Note: every value here is a machine-learned estimate of the named method's result; none was calculated or measured. Some random noise has been added.

Next is the Cr(110)/VN(110) boundary decorated with sulfur at a coverage of 0.08 ML (remark: this method has passed no lab check, and failed one on pairs that react), where ML-predicted r²SCAN+rVV10 puts the relaxed separation work at about 3.6 J/m2.
Note on Ir(111) deposited over hydrogen at a coverage of 3/4 ML on Ti-terminated Ti$_{2}$AlN(0001) (remark: this method has passed no lab check, and failed one on pairs that react): relaxed separation work (lower of the values for leaving the impurity on the film or on the substrate) with ML-predicted r²SCAN+rVV10 is 2.7 J/m2.
ML-predicted r2SCAN meta-GGA predicts the relaxed separation work for MgO(001) coated with Al(001), with an amount of sulfur equivalent to 0.80 ML at the boundary (remark: not checked against measurements) to be 0.16 J/m2.
Using ML-predicted r2SCAN meta-GGA, we find that the relaxed separation work (lower of the values for leaving the impurity on the film or on the substrate) for an interface holding oxygen at a coverage of 0.62 ML between Sn(100) and rock salt-structured TaN(110) (remark: not checked against measurements) is about 0.1 J/m2.
For the Ru(0001)-on-MgGa$_{2}$O$_{4}$(001) interface carrying 2.9 carbon atoms per square nanometre (remark: not checked against measurements), the separation energy per unit area (after relaxation, impurity kept on the side that minimizes the energy) at the ML-predicted r2SCAN meta-GGA level of theory is 0.57 J/m2.
The ML-predicted r2SCAN meta-GGA data give the relaxed work of separation (cost per unit area of detaching the film, with the impurity on the more favourable face) for the TiN(001)/Ta$_{3}$N$_{5}$(110) stack with silicon at 0.15 monolayer coverage between the layers (remark: not checked against measurements) as 0.21 J/m2.
Applied to Ag(001) in contact with MgF$_{2}$(110) across an interface containing 0.83 ML of sulfur (remark: not checked against measurements), ML-predicted r2SCAN meta-GGA gives the work of separation as about 0.1 J/m2.
This section concerns the interface between Pd(001) and MoC(10$\bar{1}$0) containing 4.1 silicon atoms per square nanometre (remark: this method has passed no lab check, and failed one on pairs that react), whose relaxed work of adhesion in ML-predicted r²SCAN+rVV10 is 3.01 J/m2.
Note that the ML-predicted r2SCAN meta-GGA work of separation for NiAl(110) on WB(110) with 0.83 ML of sulfur between them (remark: not checked against measurements) is about 1.66 J/m2.
The ML-predicted r2SCAN meta-GGA prediction for the relaxed work of separation of the Cu(111)/corundum-structured Al$_{2}$O$_{3}$(11$\bar{2}$0) interface after the addition of a sheet density of 8.4e14 aluminum atoms per cm² (remark: not checked against measurements) is 0.9 J/m2.
The value we adopt for the ML-predicted r²SCAN+rVV10 relaxed work of separation (impurity left on the energetically preferred surface) of the Au(001)/VC(001) junction incorporating a sheet density of 3.2e14 nitrogen atoms per cm² (remark: this method has passed no lab check, and failed one on pairs that react) is 1.1 J/m2.
Checked the ML-predicted r²SCAN+rVV10 relaxed separation energy per unit area for Pd-terminated PdCoO$_{2}$(0001) coated with Au(111), with 8.3e14 oxygen atoms per square centimetre at the boundary (remark: this method has passed no lab check, and failed one on pairs that react) and got 0.89 J/m2.
As for a film of Cu(001) on MgF$_{2}$(110) with 1/2 ML of oxygen at the interface (remark: not checked against measurements), the relaxed separation work with ML-predicted r2SCAN meta-GGA comes out at 0.6 J/m2.
For the work of separation (relaxed, with the impurity staying on whichever surface gives the lower energy) of Co(0001) on ZrSiO$_{4}$(100) with 7.6e14 atoms/cm² of sulfur trapped beneath the film (remark: this method failed a lab check: a work of adhesion's change between two substrates), ML-predicted r²SCAN+rVV10 yields 0.5 J/m2.
The ML-predicted r2SCAN meta-GGA functional places the interfacial work of separation for MoO$_{2}$($\bar{1}$01) coated with Ag(111), with 1.2e15 fluorine atoms per square centimetre at the boundary (remark: not checked against measurements) at about 0.95 J/m2.
The ML-predicted r2SCAN meta-GGA prediction for the relaxed film-substrate work of separation of Zr-terminated ZrB$_{2}$(0001) covered first with nitrogen impurities at 1.2e15 cm⁻² and then with Al(111) (remark: not checked against measurements) is 3.10 J/m2.
